Machine-learning estimates, not calculations

crystal	functional	ideal work of separation [J/m2]
Cr2AlC(10-10)/Ru(10-10) interface	ML-estimated r²SCAN+rVV10	3.71